Estimates from a network trained on simulations for real and hypothetical materials (not calculations)

formula & space group & case & theory & remark & result \\
\hline
(1 0 1)-oriented Ca3Y9Zr3Ga6O7 surface & P4mm, No. 99 & - & ML-DFT (r2SCAN) & - & work function 3.0 eV \\
Ba2Mg2Ta5CrIn12 & P42/mmc, No. 131 & - & ML-DFT (r2SCAN) & - & energy of formation -0.1 eV/atom \\
SrMgPd2P2 & P-3m1, No. 164 & - & ML-hybrid DFT (HSE06) & - & predicted band gap 0.0 eV \\
(21-31)-oriented TiZr4N surface & R-3m, No. 166 & - & ML-DFT (r2SCAN) & - & work function 3.8 eV \\
amorphous Al76Si24 oxynitride with 14% N & - & - & an ML model of a learned potential & - & density 2.8 g/cm³ \\
K4LiReO6 & P63/mmc, No. 194 & - & ML-DFT (r2SCAN) & - & hole mass 8 m_e \\
Cu2ZnO4 & I41/a, No. 88 & (Zn_Cu + Cu_Zn) defect complex, charge: 0 & ML-DFT (r2SCAN) & - & energy to exchange two nearby atoms 1.8 eV \\
a-Si0.9Ho0.1O1.95–GaSb interface & - & - & ML-r²SCAN with hybrid band edges & a learned potential made the glass; this method failed a lab check; 4f levels left out & electron barrier 3.7 eV \\
Y3Zr3RhIr2 & P-62m, No. 189 & - & ML-DFT (r2SCAN) & - & shear modulus 25 GPa \\
Ag2ZnGeSe2O2 & Fmm2 & - & ML-DFT (r2SCAN) & without LO-TO splitting & top optical phonon 612 cm-1 \\
Mg5Sb4O15 & P1 & - & ML-hybrid DFT (HSE06) & - & electronic permittivity 3.5 \\
(1 0 1)-oriented V6Ni4PdF40 surface & P21/c, No. 14 & - & ML-DFT (r2SCAN) & - & ionization energy 8.5 eV \\
HfGa3 on Si(110), with segregated Pt & - & - & ML-r²SCAN with HSE06 band edges & this method failed a lab check & electron barrier 0.6 eV \\
Si2ON2 & Ima2, No. 46 & Si interstitial & ML-r²SCAN with HSE06 band edges & further charges may be stable & transition level above valence band (+1/0) 3.7 eV \\
Ni2Si (001)/c-BN (111)B stack & - & - & ML-r²SCAN+rVV10 with HSE06 band edges & this method failed a lab check & electron barrier 4.0 eV \\
Ag2TiF6 & P42/mnm, No. 136 & - & ML-DFT (r2SCAN) & - & mean electron mass 9 m_e \\